Machine-learning estimates, not calculations

Calculations on V3B4 (001) (Immm) on Y5Si3 (10-10) (P63/mcm) with estimated r2SCAN+rVV10 yield an interfacial work of separation of 3.47 J/m2.

With estimated r2SCAN+rVV10, we obtain for Cr3C2 (001) (Pnma) on SrMoO4 (001) (I41/a) (remark: this method failed a lab check: work of separation) an interfacial work of separation of 2 J/m2.

Calculations on IrO2 (100) (P42/mnm) on Mo3B2 (100) (P4/mbm) with estimated r2SCAN+rVV10 yield an interfacial work of separation of 4.32 J/m2.

Calculations on TiSi (001) with a Bi (0001) overlayer with estimated r2SCAN+rVV10 (remark: this method has passed no lab check, and failed one on pairs that react) yield an interfacial work of separation of 0.95 J/m2.

Calculations on NaYS2 (0001) (R-3m) on GaAs (110) (F-43m) with estimated r2SCAN+rVV10 yield an interfacial work of separation of 0.32 J/m2.

Calculations on NbAs (001) (I41md) on NbSe3 (001) (P21/m) with estimated r2SCAN+rVV10 yield an interfacial work of separation of 3.51 J/m2.

Calculations on TaNi2 (110) (I4/mmm) on Li (110) (Im-3m) with estimated r2SCAN+rVV10 yield an interfacial work of separation of 2.14 J/m2.

With estimated r2SCAN+rVV10, we obtain for Pnma SrNbO3(010) on Cmcm YGe(111) an interfacial work of separation of 1.78 J/m2.

With estimated r2SCAN+rVV10, we obtain for I4/mcm Ir3Si(101) on Pm-3m TbMg(100) an interfacial work of separation of 4.27 J/m2.

Calculations on PtSi (011) (Pnma) on MgAl2C2 (0001) (P-3m1) with estimated r2SCAN+rVV10 (remark: this method failed a lab check: work of separation) yield an interfacial work of separation of 2.22 J/m2.

Calculations on W (111) (Im-3m) on MgAu (110) (Pm-3m) with estimated r2SCAN+rVV10 yield an interfacial work of separation of 2.9 J/m2.

With estimated r2SCAN+rVV10, we obtain for P4/mcc TaTe4(100) on Fm-3m Rh(111) an interfacial work of separation of 1.64 J/m2.